crystal & symmetry & theory & remark & result \\
\hline
Ca$_{2}$Ni$_{4}$GaAs$_{3}$ & #115 & ML-r²SCAN & probably metallic, and in good metals electrons carry most of the heat & minimum lattice thermal conductivity 0.93 W/m-K \\
GaCr$_{3}$HfS$_{8}$ & #160 & ML-r²SCAN & - & phonon free energy F$_{ph}$(600 K) -98 meV atom⁻¹ \\
Sr$_{3}$Al$_{2}$N$_{4}$ & #15 & ML-r2SCAN shifted to the HSE06 gap & - & estimated absorption threshold measured from the band-gap energy 0.315 eV \\
Ca10Sb4O3 & I4/mmm & ML-r2SCAN+rVV10 & - & longitudinal sound velocity 5.18 km s⁻¹ \\
Hf2N2S & Immm & ML-r2SCAN + SOC & - & spin splitting Δ$_{CB}$ 0.0 meV \\
I4/mmm CsAuCl3(001) on F-43m InAs(100) & - & ML-r2SCAN+rVV10 with HSE06 band edges & - & band offset CBM(CsAuCl$_{3}$) − CBM(InAs) -0.25 eV \\
La$_{2}$RuCoP$_{2}$O$_{2}$ & #115 & ML-r²SCAN & - & Im ε$_{inter}$ at ħω = 1.25 eV 6.8 \\
Ba$_{2}$Pt$_{2}$Mg$_{15}$ & #166 & ML-r²SCAN & - & L* 87.6 \\